Approximate values from a learned model for known or invented materials

1. HfFe15Cu5Ag in Cmme: ML-r²SCAN magnetisation 1.681 T
2. Sr₅Ta₆O₂₀ in P1̄, triclinic: ML-r²SCAN+rVV10 shifted to the HSE06 gap refractive index at 589 nm 2.09
3. CoP₃ in Im3̄, cubic: ML-r²SCAN reflectance (650 nm) 43.2 %
4. MgInMoF₆ in Imma, orthorhombic: ML-r²SCAN+U log moment slope with log volume 0.02
5. GaAsO3 in R3: ML-r²SCAN net moment 0.000 μB per atom
6. Cr₂O(TaO₄) in C2/c, monoclinic: ML-r²SCAN+U vibrational free energy (100 K) 69.6 meV/atom
7. Cs₂NaMoCl₆ in Fm3̄m, cubic: ML-r²SCAN+U+rVV10 distance to the next conduction band of its spin 0.25 eV
8. KFeBP₂O₈(OLi) in P2₁/c, monoclinic: ML-r²SCAN+U density 2.92 g/cm³